Machine-learning estimates, not calculations

* orthorhombic Bi2GeO5(100)/cubic silicon(110) junction: ML-estimated r2SCAN+rVV10 work of separation 2.24 J/m²
* hexagonal InGaO3(0001)/orthorhombic strontium carbonate (001) junction: ML-estimated r2SCAN+rVV10 work of separation 0.92 J/m²
* Cmce LaOS(110) on Cmc21 BaZnF4(110): ML-estimated r2SCAN+rVV10 work of separation 1.59 J/m²
* P21/m ZrS3(001) on P-3m1 La2O2S(0001): ML-estimated r2SCAN+rVV10 work of separation 0.44 J/m²
* orthorhombic copper germanium telluride (010)/hexagonal molybdenum ditelluride (0001) junction: ML-estimated r2SCAN+rVV10 (remark: this method failed a lab check: work of separation) work of separation 0.26 J/m²
* Pm-3m Ca3BiN(100) on Pnma YF3(010): ML-estimated r2SCAN+rVV10 work of separation 0.62 J/m²
* cerium(001)/lithium phosphate (110) (lithiophosphate type): ML-estimated r2SCAN+rVV10 (remark: this method failed a lab check: a work of adhesion's change between two substrates) work of separation 0.71 J/m²
* cubic iron(II,III) oxide (100)/rhombohedral Ba2BiSbO6(11-20) junction: ML-estimated r2SCAN+rVV10 (remark: this method failed a lab check: work of separation) work of separation 1.31 J/m²
* Pm-3m VTc(111) on R-3 Mo3Te4(10-11): ML-estimated r2SCAN+rVV10 work of separation 2.39 J/m²
* P4/mbm YB4(100) on P63/mmc WB2(0001): ML-estimated r2SCAN+rVV10 work of separation 3.25 J/m²
* cubic aluminum(110)/orthorhombic ruthenium diantimonide (110) junction: ML-estimated r2SCAN+rVV10 (remark: this method failed a lab check: work of separation) work of separation 1.47 J/m²
* cubic platinum(100)/cubic Sc3InN(100) junction: ML-estimated r2SCAN+rVV10 work of separation 5.04 J/m²
* orthorhombic potassium triselenide (100)/rhombohedral germanium telluride (11-20) junction: ML-estimated r2SCAN+rVV10 work of separation 0.56 J/m²
* Fm-3m Pt(100) on I4/mmm Ba2ZnN2(001): ML-estimated r2SCAN+rVV10 (remark: this method failed a lab check: work of separation) work of separation 1.72 J/m²
* rhombohedral RbNdSe2(0001)/monoclinic bismuth dioxide (111) junction: ML-estimated r2SCAN+rVV10 work of separation 0.63 J/m²
* P-62m Pd2Si(11-21) on P63/mmc Tc(0001): ML-estimated r2SCAN+rVV10 work of separation 4.11 J/m²
* tetragonal TaRu(101)/cubic gold(111) junction: ML-estimated r2SCAN+rVV10 work of separation 3.44 J/m²
* Fm-3m PtSn2(111) on I4/mmm Pt2Si(112): ML-estimated r2SCAN+rVV10 work of separation 1.88 J/m²
* trigonal Ti3O(10-10)/monoclinic indium niobate (010) junction: ML-estimated r2SCAN+rVV10 (remark: this method failed a lab check: work of separation) work of separation 3.29 J/m²
* cubic LaNi2(110)/cubic titanium carbide (100) junction: ML-estimated r2SCAN+rVV10 work of separation 2.79 J/m²
* R32 Ni3S2(01-12) on I4/m Ga2Te5(121): ML-estimated r2SCAN+rVV10 (remark: this method failed a lab check: work of separation) work of separation 1.27 J/m²
* Pm-3n Nb3Pt(110) on Fd-3m YNi2(110): ML-estimated r2SCAN+rVV10 work of separation 4.69 J/m²
* P63/mmc Tc(10-10) on P-3m1 Mg3Sb2(0001): ML-estimated r2SCAN+rVV10 (remark: this method failed a lab check: work of separation) work of separation 2.21 J/m²
* orthorhombic ZrPtGe(001)/monoclinic yttrium disilicate (110) junction: ML-estimated r2SCAN+rVV10 (remark: this method failed a lab check: work of separation) work of separation 1.23 J/m²
* hexagonal Nb2AlC(10-10)/tetragonal molybdenum disilicide (001) junction: ML-estimated r2SCAN+rVV10 work of separation 2.4 J/m²
* cubic scandium monoselenide (100)/orthorhombic chromium monoboride (010) junction: ML-estimated r2SCAN+rVV10 work of separation 2.26 J/m²
* tetragonal trinickel phosphide (110)/rhombohedral KYS2(10-14) junction: ML-estimated r2SCAN+rVV10 (remark: this method failed a lab check: work of separation) work of separation 0.96 J/m²
* cubic scandium trialuminide (110)/cubic bismuth ruthenate (110) junction: ML-estimated r2SCAN+rVV10 work of separation 4.07 J/m²
* P42/mnm MoO2(100) on P212121 GeF2(100): ML-estimated r2SCAN+rVV10 (remark: this method failed a lab check: work of separation) work of separation 0.43 J/m²
* cubic strontium oxide (100)/cubic lithium iodide (110) junction: ML-estimated r2SCAN+rVV10 work of separation 0.43 J/m²
* aluminum(001)/zirconium monosilicide (210) (FeB type): ML-estimated r2SCAN+rVV10 (remark: this method has passed no lab check, and failed one on pairs that react) work of separation 2.32 J/m²
* cubic Mo3Ge(110)/orthorhombic titanium monosilicide (001) junction: ML-estimated r2SCAN+rVV10 work of separation 4.05 J/m²